Machine-learning estimates, not calculations

At the ML-DFT-HSE06 level, Pd on Ge's site next to Ta on Ge's site in zinc-blende SiGe [F-43m] (an ordered alloy) shows a pairing energy (positive = bound) for neutral defects of 0.99 eV.
According to ML-DFT-HSE06, an arsenic–strontium defect pair (AsO–SrLa) in A-type lanthanum sesquioxide has a pairing energy (positive = bound) for (As(O)-Sr(La)) (q = +4) formed from As(O) (q = +5) + Sr(La) (q = -1) of 1.18 eV.
According to estimated DFT-HSE06, a vacancy–copper defect pair (Vac(Ga)–Cu(i)) in β-gallium sesquioxide has a pairing energy (positive = bound) for (Vac(Ga)-Cu(i)) (q = +1) formed from Vac(Ga) (q = -1) + Cu(i) (q = +2) of 2.91 eV.
At the estimated DFT-HSE06 level, a hydrogen–potassium defect pair (H(i)–K(i)) in rutile tin(IV) oxide shows a pairing energy (positive = bound) for neutral defects of -0.2 eV.
At the ML-DFT-HSE06 level, Ta on Hf's site next to interstitial Li in HfO2 [Pca21] shows a pairing energy (positive = bound) for (Ta(Hf)-Li(i)) (q = -3) formed from Ta(Hf) (q = -4) + Li(i) (q = +1) of 1.53 eV.
At the estimated DFT-HSE06 level, a copper–chlorine defect pair (Cu(Ga)–Cl(i)) in ZB gallium monoarsenide shows a pairing energy (positive = bound) for (Cu(Ga)-Cl(i)) (q = 0) formed from Cu(Ga) (q = -1) + Cl(i) (q = +1) of 0.87 eV.
According to ML-DFT-HSE06, a carbon–lutetium defect pair (CAl–LuAl) in rhombohedral perovskite lanthanum aluminium oxide has a pairing energy (positive = bound) for neutral defects of 0.37 eV.
According to ML-estimated DFT-HSE06, a strontium–vacancy defect pair (SrIn–VO) in bixbyite diindium trioxide has a pairing energy (positive = bound) for (Sr(In)-Vac(O)) (q = +1) formed from Sr(In) (q = -1) + Vac(O) (q = +2) of 1.09 eV.
At the ML-DFT-HSE06 level, a cadmium–oxygen defect pair (Cd(Al)–O(i)) in α-aluminum(III) oxide [R-3c, No. 167] shows a pairing energy (positive = bound) for neutral defects of 1.15 eV.
At the surrogate DFT-HSE06 level, As on W's site next to interstitial O in 2H-WS2 [P63/mmc] shows a pairing energy (positive = bound) for neutral defects of 0.22 eV.
At the ML-DFT-HSE06 level, a tin–lithium defect pair (Sn(Zr)–Li(i)) in monoclinic zirconium(IV) oxide [P2_1/c, No. 14] shows a pairing energy (positive = bound) for neutral defects of 1.09 eV.
At the ML-estimated DFT-HSE06 level, a boron–cobalt defect pair (B(Be)–Co(i)) in bromellite (beryllium monoxide) shows a pairing energy (positive = bound) for (B(Be)-Co(i)) (q = -4) formed from B(Be) (q = -3) + Co(i) (q = -1) of 2.26 eV.
At the ML-estimated DFT-HSE06 level, a gallium–carbon defect pair (Ga(Al)–C(i)) in wurtzite aluminium nitride [P6_3mc, No. 186] shows a pairing energy (positive = bound) for neutral defects of 0.1 eV.
At the ML-DFT-HSE06 level, Fe on Zr's site next to Sc on Zr's site in HfZrO4 [Pc] (an ordered alloy) shows a pairing energy (positive = bound) for neutral defects of 0.44 eV.
According to ML-estimated DFT-HSE06, a scandium–fluorine defect pair (Sc(Cu)–F(i)) in cuprite (red copper oxide) has a pairing energy (positive = bound) for (Sc(Cu)-F(i)) (q = -1) formed from Sc(Cu) (q = 0) + F(i) (q = -1) of 0.64 eV.
At the ML-estimated DFT-HSE06 level, a lanthanum–tellurium defect pair (LaIn–TeAs) in CuAu-I ordered As2GaIn (atomically ordered alloy) shows a pairing energy (positive = bound) for (La(In)-Te(As)) (q = +1) formed from La(In) (q = 0) + Te(As) (q = +1) of 0.03 eV.
At the ML-predicted DFT-HSE06 level, Be on B's site next to F on N's site in h-BN [P63/mmc] shows a pairing energy (positive = bound) for (Be(B)-F(N)) (q = -1) formed from Be(B) (q = -1) + F(N) (q = 0) of 1.46 eV.
At the surrogate DFT-HSE06 level, P on Si's site next to interstitial Be in alpha-quartz SiO2 [P3221] shows a pairing energy (positive = bound) for (P(Si)-Be(i)) (q = +3) formed from P(Si) (q = +1) + Be(i) (q = +2) of -2.08 eV.
According to surrogate DFT-HSE06, an aluminum–zirconium defect pair (AlGe–ZrGe) in hexagonal germanium(IV) oxide has a pairing energy (positive = bound) for (Al(Ge)-Zr(Ge)) (q = 0) formed from Al(Ge) (q = 0) + Zr(Ge) (q = 0) of 0.24 eV.
According to estimated DFT-HSE06, Ge on Ce's site next to La on Ce's site in ceria (CeO2) [Fm-3m] has a pairing energy (positive = bound) for (Ge(Ce)-La(Ce)) (q = -3) formed from Ge(Ce) (q = -2) + La(Ce) (q = -1) of 0 eV.
According to ML-DFT-HSE06, Nb on W's site next to interstitial W in 2H-WSe2 [P63/mmc] has a pairing energy (positive = bound) for n-type limit, EF = Ec of 0.19 eV.
At the surrogate DFT-HSE06 level, an aluminum–zinc defect pair (AlGe–ZnGe) in diamond-cubic germanium [Fd-3m, No. 227] shows a pairing energy (positive = bound) for EF = Ev + Eg/2 of -0.78 eV.
At the ML-estimated DFT-HSE06 level, a chlorine–magnesium defect pair (ClN–MgGa) in wurtzite gallium mononitride shows a pairing energy (positive = bound) for (Cl(N)-Mg(Ga)) (q = +1) formed from Cl(N) (q = +2) + Mg(Ga) (q = -1) of 1.37 eV.
At the ML-DFT-HSE06 level, a hydrogen–lithium defect pair (H(i)–Li(i)) in wurtzite zinc monoxide [P6_3mc, No. 186] shows a pairing energy (positive = bound) for neutral defects of -0.32 eV.